Properties predicted by machine learning for real and hypothetical materials (not simulated directly).

We ran ML-r²SCAN on HfO2 covered by BaTa (remark: a learned potential made the glass) and found that its unrelaxed W_sep is 2.33 J m⁻².
When MgCr2O6 [C2/m] is calculated with ML-r2SCAN+U, the formation energy is -2.02 eV atom⁻¹.
When the Al(Be) defect in BeCdSn2As4 [I-4] (in the growth that favours it most) is calculated with ML-r2SCAN+rVV10 with HSE06 band edges (remark: further charges may be stable), the E_form (EF at midgap) is 0.06 eV.
We ran ML-r²SCAN on Ca8Cs15AgO32 [C2/m] and found that its bulk modulus B0 is 42.1 GPa.
We ran ML-r²SCAN on ScZr2Sb2 [I4/mmm] and found that its predicted Eg is 0.00 eV.
We ran ML-HSE06 on Ni8MnRh15O32 [P1] and found that its predicted Eg is 2.19 eV.
When Sr2CaZrFe2O9 [C2] is calculated with ML-r2SCAN+U, the bulk modulus B0 is 158 GPa.
When the (101) facet of CdGa2O4 (cadmium gallate) [Pnma] is calculated with ML-r²SCAN, the F adsorption energy (r2SCAN) is 0.70 eV.
We ran ML-r²SCAN on the Sr5MnO6(51-1) surface [C2/m] and found that its IP is 2.65 eV.
When the anti-CdI2-type Ta2C(01−11)/Re(0001) interface is calculated with ML-r2SCAN+rVV10 (remark: this method failed a lab check), the interfacial work of separation is 4.70 J m⁻².
We ran ML-r²SCAN on the MgCeBr6(100) surface [Fm-3m] (from the bulk band edges) and found that its IP is 7.51 eV.
We ran ML-r2SCAN+rVV10 on Li3Tl3Re2PdCl12 [P-1] and found that its predicted Eg is 1.18 eV.
When Al2O3 covered by crystalline MgN is calculated with ML-r²SCAN (remark: a learned potential made the glass; this method failed a lab check), the effective work function of the metal on the dielectric is 3.55 eV.
We ran ML-r²SCAN on the CsCe2N3(0001) surface [P-3m1] and found that its IP is 1.21 eV.
When a-Al9Ge19Sb31Te41 (at.%) is calculated with ML-HSE06 (remark: a learned potential made the glass), the predicted Eg excluding tail states is 1.32 eV.
When two-layer YOCl is calculated with ML-r2SCAN+rVV10 (remark: this method failed a lab check), the work of adhesion is 0.266 J m⁻².
We ran ML-r2SCAN+rVV10 on the GaIn2(10-12) surface [P63/mmc] and found that its vacuum work function is 4.05 eV.
We ran ML-r2SCAN with HSE06's shift on amorphous B44Ti28La21Te7 oxide (remark: a learned potential made the glass; this method failed a lab check) and found that its predicted Eg (Tauc) is 4.17 eV.
We ran ML-r²SCAN on Au2NaPS4 [P2/m] and found that its effective hole mass is 0.72 m₀.
When ZrO2 covered by Ca3Sn is calculated with ML-r²SCAN (remark: a learned potential made the glass; this method failed a lab check), the effective work function of the metal on the dielectric is 3.50 eV.
We ran ML-r²SCAN on CaZn3Cu3GeAu4 [P4/mmm] and found that its bulk modulus B0 is 105 GPa.
When CeV6N12H4 [Fmm2] is calculated with ML-r²SCAN, the formation energy is -0.89 eV atom⁻¹.
When the V(Mg)[0] defect in Mg2Sn (magnesium stannide) [P63/m] (Mg-rich) is calculated with ML-r²SCAN, the E_form is 0.76 eV.
We ran ML-r²SCAN on the Fe31Cu(211) surface [Fm-3m] and found that its vacuum work function is 4.11 eV.
We ran ML-r2SCAN+rVV10 with HSE06 band edges on tetragonal Na2HgO2(001) on top of cubic YNiSb(110) and found that its valence band offset of the film with respect to the substrate is -1.87 eV.
We ran ML-r²SCAN on SrMg2Mo3O12 [R-3c] and found that its effective mass of electrons is 9.4 m₀.
When a-(BaO)0.594(Y2O3)0.212(TiO2)0.194 is calculated with ML-r2SCAN+rVV10 (remark: a learned potential made the glass), the per-atom formation energy is -3.40 eV atom⁻¹.
We ran ML-r²SCAN on a dilute solid solution of strontium in Nb (niobium) [Im-3m] and found that its E_sol relative to the pure solute element is 3.37 eV.
When a dilute solid solution of silicon in Ga (gallium) [I41/amd] is calculated with ML-r²SCAN, the E_sol relative to the pure solute element is 0.76 eV.
We ran ML-HSE06 on C on N's site in SiN2 [Pa-3] (remark: further charges may be stable) and found that its trap level Et − Ev (0/-1) is 0.99 eV.
When the Sr2CaO3(001) surface [Immm] is calculated with ML-r²SCAN, the IP is 3.78 eV.
We ran ML-r²SCAN on the V(Os)[0] defect in TiOs2 [P63/mmc] (Os-rich) and found that its E_form is 2.03 eV.